These calculated values have been blurred a little, so none is exact.

As for Ir2Si on Si(111), with segregated Sc (remark: this method failed its lab check), the Schottky barrier Φn with approximate r2SCAN with HSE06 band edges comes out at 1.41 eV.
The approximate r2SCAN with HSE06 band edges prediction for the Schottky barrier Φn of a TiNi2Ga/BP (110) stack (remark: this method failed its lab check) is 1.21 eV.
The Schottky barrier Φn obtained with approximate r2SCAN with HSE06 band edges for a WSi2/Si (110) stack, with Ag segregated at the interface (remark: this method failed its lab check) is 0.51 eV.
Next is a ScCo/β-Ga2O3 (001) stack (remark: this method failed its lab check), where approximate r2SCAN with HSE06 band edges puts the Schottky barrier Φn at -0.35 eV.
For a Ti5Sn3/H-terminated diamond (111) stack (remark: this method failed its lab check), the Schottky barrier Φn expected from approximate r2SCAN with HSE06 band edges is about 5.09 eV.
What does approximate r2SCAN+rVV10 with HSE06 band edges give for the Schottky barrier Φn of Cu(111) on Si2N2O(010) (sinoite structure)? about 4.30 eV.
At the approximate r2SCAN+rVV10 with HSE06 band edges level, the Schottky barrier Φn for I4/mmm NbPd3(001) on I-4 ZnAl2Se4(100) (remark: this method failed a lab check: a barrier's change between two metals on one substrate) is about 1.09 eV.
With exchange and correlation described by approximate r2SCAN+rVV10 with HSE06 band edges, the Schottky barrier Φn for the Pnma Ni2Si (100)/Fm-3m ScN (100) contact (remark: this method failed a lab check: a barrier's change between two metals on one substrate) is 0.14 eV.
